Crystal  Space group  Method  Result
Na6O6Os  R-3  ML-HSE  electronic part of the relative permittivity (εel) 3.55
RuOSr3  P212121  ML-HSE  electronic part of the relative permittivity (εel) 9.8
Na4YTi3SiSe10  P-1  ML-r²SCAN and HSE06  electronic part of the relative permittivity (εel) 6.28
F12Fr2NaNbRuZn  Fm-3m  ML-r²SCAN  electronic dielectric permittivity εel (r2SCAN meta-GGA) 2.56
Cu2Ge2O7Sr  Pnma  ML-HSE  electronic part of the relative permittivity (εel) 3.31
Ba2F11Mn2  P3_2  ML-HSE  electronic part of the relative permittivity (εel) 2.51
Be8Fe3Li3Nb4O26Zn2  P-4  ML-r²SCAN  electronic dielectric permittivity εel (r2SCAN meta-GGA) 4.53
AlSbTeZn  Pmn2_1  ML-r²SCAN  electronic dielectric permittivity εel (r2SCAN meta-GGA) 9.0
Li6ZnO4  P42/nmc  ML-HSE  electronic part of the relative permittivity (εel) 2.90
LaZr2F11  Ibam  ML-r²SCAN  electronic part of the relative permittivity (εel) 2.33
As2Be4Te  P4_2/nmc  ML-r²SCAN and r²SCAN+rVV10  electronic part of the relative permittivity (εel) 9.5
BiCaO6Si  Cm  ML-r²SCAN and HSE06  electronic part of the relative permittivity (εel) 3.76
As6CuNaSi6  P2/m  ML-r²SCAN  electronic part of the relative permittivity (εel) 8.8
Li7NbO6  R3  ML-HSE  electronic part of the relative permittivity (εel) 3.23
O8RbY5  P6_322  ML-r²SCAN  electronic part of the relative permittivity (εel) 3.67
Ca2PbTe4  I-42d  ML-r²SCAN  electronic dielectric permittivity εel (r2SCAN meta-GGA) 12.9